Learned estimates of DFT results for real and hypothetical materials (not simulated directly)

We ran ML-r²SCAN with HSE06's shift on a-(B2O3)0.342(GeO2)0.349(SiO2)0.309 (remark: a learned potential made the glass; this method failed a lab check) and found that its real part of the refractive index at 633 nm is 1.505.
When amorphous Ti42Ta30La28 oxide is calculated with ML-r²SCAN with HSE06's shift (remark: a learned potential made the glass; this method failed a lab check), the real part of the refractive index at 633 nm is 2.185.